# Approximate values from a learned model for real and hypothetical materials

Formula, Space group, Case, Method, Remark, Result
interface between TiN(001) and wolframite-structured ZnWO4(010), -, -, ML-r2SCAN+rVV10, this method failed a lab check, work of interfacial separation per unit area 1.10 J m⁻²
monoclinic Ag2NiIn2Te5, "Cm, no. 8", -, ML-DFT-HSE06, -, estimated band-gap energy 0.61 eV
"Hf2Cu on Si(111), with segregated Sr", -, -, ML-DFT-r2SCAN, -, interfacial energy 0.01 J m⁻²
Mg3Rh3Si, Cmmm, -, ML-DFT-r2SCAN, -, plasma frequency 4.24 eV
orthorhombic CsLaCdSe3, "Cmcm, no. 63", (0 1 0)-oriented surface, ML-DFT-r2SCAN, -, ionization potential (IP) 3.58 eV
tetragonal Ti5Mn4Sn, "P4/mmm, no. 123", "neutral missing manganese atom (v_Mn), Mn-rich regime", ML-DFT-r2SCAN, -, defect formation enthalpy ΔHf 1.39 eV
monoclinic Y3Zn4Ga2, "C2/m, no. 12", -, ML-DFT-r2SCAN, -, K0 77 GPa
tetragonal Sc2Y, "P4/mmm, no. 123", -, "ML-r2SCAN, quasi-harmonic to first order", -, r2SCAN-calculated average linear thermal expansivity at room temperature 10.3 10⁻⁶/K